Approximate values from a learned model (not first-principles results):

ML-r²SCAN run on PdZnNiTa (Pmmm) finished: color coordinate L* = 80.3
ML-r²SCAN run on Ni₁₇Gd₂ (R3̄m) finished: color coordinate L* = 82.2
ML-r²SCAN run on Au₄AgCu₅ (Pmmm) finished: color coordinate L* = 83.5
ML-r²SCAN run on Zr3Ta2Ti11Ge2N5 (Pm) finished: color coordinate L* = 77.1
ML-r²SCAN run on OsZrB₂ (Pnma) finished: color coordinate L* = 76.1
ML-r²SCAN run on In₃AuCa₄ (P4/mmm) finished: color coordinate L* = 80.9
ML-r²SCAN run on Ni2TiSn (P4/mmm) finished: color coordinate L* = 75.7
ML-r²SCAN run on YZnAl (P63/mmc) finished: color coordinate L* = 70.9
ML-r²SCAN run on In2Zr3S6 (R32) finished: color coordinate L* = 60.6
ML-r2SCAN+rVV10 run on PtPaSe (P3m1) finished: color coordinate L* = 66.2
ML-r²SCAN run on Mg₆La₂Ba (P6/mmm) finished: color coordinate L* = 85.4
ML-r²SCAN run on Pd₄CaAs₂ (P4₂/mnm) finished: color coordinate L* = 79.5
ML-r²SCAN run on Y₃Al₃In₂Ge₃Pd (Pmma) finished: color coordinate L* = 80.0
ML-r²SCAN run on FeCrGe (P3̄m1) finished: color coordinate L* = 75.8
ML-r²SCAN run on InPtYb (Pnma) finished: color coordinate L* = 77.9
ML-r2SCAN+rVV10 run on SnCdGeAsP (I4₁md) finished: color coordinate L* = 71.5